Surrogate-model predictions

{"formula": "I41/amd Sn(100) on C2/m Gd3BiO3(001)", "xc": "ML-estimated r²SCAN+rVV10", "remark": "this method failed a lab check: work of separation", "W_sep [J m⁻²]": 0.87}
{"formula": "film of NiSb(10-11) on HfGe2(010)", "xc": "ML-estimated r²SCAN+rVV10", "W_sep [J m⁻²]": 2.74}